{"formula": "SrCaO2", "sg": "I41/amd", "case": "(211) facet", "xc": "ML-DFT-r2SCAN", "E_vac − E_VBM [eV]": 3.70}
{"formula": "BaBeGeO4", "sg": "P63", "case": "(11-20) facet", "xc": "ML-DFT-r2SCAN", "E_vac − E_VBM [eV]": 5.85}
{"formula": "AuSiNS", "sg": "Pbca", "case": "(210) facet", "xc": "ML-DFT-r2SCAN", "E_vac − E_VBM [eV]": 5.92}
{"formula": "SrNi2F6", "sg": "F222", "case": "(013) facet", "xc": "ML-r2SCAN+U", "E_vac − E_VBM [eV]": 7.12}
{"formula": "BaFe2ZnO5", "sg": "I4/mcm", "case": "(112) surface", "xc": "ML-r2SCAN+rVV10", "E_vac − E_VBM [eV]": 4.86}
{"formula": "sodium metagermanate", "sg": "Cmc21", "case": "(110) facet", "xc": "ML-DFT-r2SCAN", "E_vac − E_VBM [eV]": 5.25}
{"formula": "EuTb2S4", "sg": "I-42d", "case": "(100) surface", "xc": "ML-DFT-r2SCAN", "remark": "4f levels left out", "E_vac − E_VBM [eV]": 2.91}
{"formula": "CdReGeO2N2", "sg": "Cm", "case": "(010) facet", "xc": "ML-DFT-PBEsol", "E_vac − E_VBM [eV]": 4.96}
{"formula": "Mg2PtO4", "sg": "P21/m", "case": "(001) facet", "xc": "ML-DFT-r2SCAN", "E_vac − E_VBM [eV]": 5.35}
{"formula": "LiSr2SbTe", "sg": "P63/mmc", "case": "(10-10) surface", "xc": "ML-r2SCAN+rVV10", "E_vac − E_VBM [eV]": 3.80}
{"formula": "CsLi(NO3)2", "sg": "I-42d", "case": "(100) facet", "xc": "ML-DFT-r2SCAN", "E_vac − E_VBM [eV]": 6.79}
{"formula": "Ba7Ra4Sr4CaCe16As32", "sg": "P-1", "case": "(010) facet", "xc": "ML-r2SCAN+rVV10", "E_vac − E_VBM [eV]": 3.59}
{"formula": "Cs2Zr(BO3)2", "sg": "R-3m", "case": "(0001) surface", "xc": "ML-DFT-r2SCAN", "E_vac − E_VBM [eV]": 3.27}
{"formula": "BaMgCdSe3", "sg": "Cmcm", "case": "(130) surface", "xc": "ML-r2SCAN+rVV10", "E_vac − E_VBM [eV]": 4.88}
{"formula": "SrAcNb2O3N3", "sg": "Pm", "case": "(010) facet", "xc": "ML-DFT-r2SCAN", "E_vac − E_VBM [eV]": 4.46}
{"formula": "Ba4P2Se", "sg": "I-42d", "case": "(100) facet", "xc": "ML-r2SCAN+rVV10", "E_vac − E_VBM [eV]": 3.26}
{"formula": "IrCdGaSe3", "sg": "Cm", "case": "(010) facet", "xc": "ML-DFT-r2SCAN", "E_vac − E_VBM [eV]": 5.11}
{"formula": "CaGeN2", "sg": "P21/c", "case": "(100) facet", "xc": "ML-r2SCAN+rVV10", "E_vac − E_VBM [eV]": 3.37}
{"formula": "ZnBAlGeN4", "sg": "Pc", "case": "(010) surface", "xc": "ML-DFT-r2SCAN", "E_vac − E_VBM [eV]": 5.52}
{"formula": "TlCuZrSe2S", "sg": "P21/c", "case": "(010) facet", "xc": "ML-r2SCAN+rVV10", "E_vac − E_VBM [eV]": 4.24}
{"formula": "K4Na3Tl2Ga3F18", "sg": "P-3m1", "case": "(10-10) facet", "xc": "ML-DFT-r2SCAN", "E_vac − E_VBM [eV]": 6.37}
{"formula": "Ge3Ir2Se3", "sg": "R-3", "case": "(02-21) facet", "xc": "ML-r2SCAN+rVV10", "E_vac − E_VBM [eV]": 5.08}
{"formula": "lanthanum strontium aluminate", "sg": "P42/nmc", "case": "(001) facet", "xc": "ML-r2SCAN+rVV10", "E_vac − E_VBM [eV]": 4.04}
{"formula": "LaInTe2", "sg": "R-3m", "case": "(0001) surface", "xc": "ML-DFT-r2SCAN", "E_vac − E_VBM [eV]": 4.26}